# Machine-learning estimates for real and hypothetical materials (not first-principles results)

ML-HSE06 gives KRbLaAtO<sub>6</sub> (No. 2) a predicted energy gap of 2.72 eV.

ML-HSE06 predicts that AlFe<sub>2</sub>O<sub>2</sub>F<sub>5</sub> (No. 62) has a predicted energy gap of 3.81 eV.